Machine-learning estimates, not calculations

With surrogate r2SCAN+rVV10, we obtain for strontium telluride (100) on a potassium fluoride (100) substrate a work of separation of 0.33 J m-2. Calculations on copper(111) on a K2Pt(111) substrate with surrogate r2SCAN+rVV10 (remark: this method failed a lab check: work of separation) yield a work of separation of 1.28 J m-2. With surrogate r2SCAN+rVV10, we obtain for RbSmSe2(10-14) on an indium tantalate (110) substrate a work of separation of 0.89 J m-2. Calculations on Fm-3m Al(111) on Fd-3m Bi2Ir2O7(110) with surrogate r2SCAN+rVV10 yield a work of separation of 4.26 J m-2. With surrogate r2SCAN+rVV10, we obtain for hafnium(0001)/yttrium orthoaluminate (001) (orthorhombic perovskite type) (remark: this method failed a lab check: a work of adhesion's change between two substrates) a work of separation of 2.44 J m-2. With surrogate r2SCAN+rVV10, we obtain for vanadium dihydride (110) on a dimolybdenum nitride (001) substrate a work of separation of 3.23 J m-2. With surrogate r2SCAN+rVV10, we obtain for osmium diphosphide (101) on a calcium selenide (100) substrate a work of separation of 0.78 J m-2. Calculations on nickel monoboride (110) on a TbZn(100) substrate with surrogate r2SCAN+rVV10 yield a work of separation of 3.69 J m-2. Calculations on erbium(0001) on a LuIr2(110) substrate with surrogate r2SCAN+rVV10 yield a work of separation of 4.44 J m-2. With surrogate r2SCAN+rVV10, we obtain for LaGa2(0001) on a cubic lanthanum aluminate (110) substrate (remark: this method failed a lab check: work of separation) a work of separation of 1.42 J m-2. With surrogate r2SCAN+rVV10, we obtain for NbGa3(101) on a dicalcium stannide (100) substrate (remark: this method failed a lab check: work of separation) a work of separation of 1.6 J m-2. With surrogate r2SCAN+rVV10, we obtain for NdHg(111) on a Na2PtO2(001) substrate (remark: this method failed a lab check: work of separation) a work of separation of 1.06 J m-2.